ML-DFT-r2SCAN gives SnTiFeO6 [Cm] an electronic permittivity of 7.36. ML-DFT-r2SCAN predicts that Mg4Se3S [R3m] has an electronic permittivity by r2SCAN of 4.11. ML-DFT-r2SCAN predicts that TiZr3O8 [Fmm2] has an electronic permittivity of 5.22. ML-DFT-HSE06 predicts that La2Bi4Se3O6 [P21] has an electronic permittivity of 7.90. ML-DFT-r2SCAN gives SnThSe3 [Cmcm] an electronic permittivity by r2SCAN of 11.2. ML-DFT-HSE06 gives Mn2PaNa3Ge2Te7Se [Pnma] an electronic permittivity of 8.8. ML-HSE06, on the structure from r2SCAN+U predicts that UPaMn3Sn3O13 [P63] has an electronic permittivity of 4.49. ML-DFT-HSE06 predicts that GaMg2AgO4 [I-42m] has an electronic permittivity of 3.35. ML-DFT-HSE06 predicts that InScSr2Se5 [Cmc2_1] has an electronic permittivity of 6.33. ML-DFT-HSE06 gives Y13Tm3O24 [P1] an electronic permittivity of 3.54. ML-DFT-HSE06 predicts that CdRh2S4 [Fd-3m] has an electronic permittivity of 9.6. ML-DFT-HSE06 predicts that ZnPdSeO6 [P-31c] has an electronic permittivity of 5.50. ML-DFT-r2SCAN gives Bi2CoBO6 [P4_2/mnm] an electronic permittivity by r2SCAN of 7.34. ML-DFT-r2SCAN gives lanthanum zirconate [Fd-3m] an electronic permittivity of 4.44. ML-r2SCAN and r2SCAN+rVV10 gives SnBa2RbS4Cl [I4/mcm] an electronic permittivity of 4.25. ML-DFT-HSE06 predicts that NiP2 [P43212] has an electronic permittivity of 18.6. ML-DFT-r2SCAN gives BaSr2Ge3F18 [I41/amd] an electronic permittivity by r2SCAN of 2.06. ML-DFT-r2SCAN gives SbTeI [P3m1] an electronic permittivity by r2SCAN of 12.9. ML-r2SCAN and PBEsol+U predicts that CrAgSiS4 [Cm] has an electronic permittivity of 9.5. ML-DFT-HSE06 predicts that HfAl10Tl8Cs2Ge9O40 [P-4] has an electronic permittivity of 2.87. ML-DFT-r2SCAN predicts that Sr3Po6O12N2 [P-3] has an electronic permittivity of 4.83. ML-DFT-HSE06 gives Sm4Ca3As2Se3N12 [P-1] an electronic permittivity of 5.68. ML-r2SCAN and HSE06 predicts that NbCdF6 [P-1] has an electronic permittivity of 2.22. ML-r2SCAN and r2SCAN+rVV10 gives MgZnTe2 [Pmc21] an electronic permittivity of 6.13.